A fitted model's guesses for possibly hypothetical materials:

Mo3FeNi2C [#227]; ML-r2SCAN; K0 260 GPa
Pr2Ti3O8F2 [#60]; ML-HSE06 (remark: 4f levels left out); predicted energy gap 4.85 eV
monolayer h-BN/Ti(10-11) interface; ML-r2SCAN+rVV10; work of adhesion W_adh for rigid separation 1.86 J/m^2
Eu8Co7MgO24 [#221]; ML-r2SCAN+U; predicted energy gap 0.00 eV
YPd2Sn [#194], (0001) face; ML-r2SCAN; specific surface energy 1.33 J/m^2
BaTi2Ag2 [#65]; ML-r2SCAN (remark: without LO-TO splitting); top zone-centre optical mode 232 cm^-1
Sb71Te29 glass; ML-r2SCAN+rVV10 (remark: a learned potential made the glass); E 26.8 GPa
Li4HfZrMo2O12 [#7]; ML-r2SCAN; predicted energy gap 2.76 eV
amorphous Al49Sb40La11 oxide; ML-r2SCAN (remark: a learned potential made the glass); predicted band gap including tail states 3.12 eV
Zn2BeS3 [Cc], S on Zn's site, in the growth that favours it most; ML-r2SCAN+rVV10 with HSE06 band edges (remark: further charges may be stable); midgap formation energy 2.59 eV
La8Y [#139]; ML-r2SCAN; predicted energy gap 0.00 eV
Zn [P63/mmc], dilute Cu solute; ML-r2SCAN; E_sol relative to the pure solute element 0.15 eV